Values estimated by a neural network for possibly hypothetical materials:

Calculations on neutral V_Zr in ZrSnO4 in I41md, No. 109 (Zr-rich) with ML-r2SCAN yield a ΔM_tot of 1.26 Bohr magnetons. Calculations on Sr2Co(SeO3)2Br2 in P21/c, No. 14 with ML-r2SCAN+U and HSE06 yield a highest polar longitudinal optical phonon frequency of 848 cm⁻¹.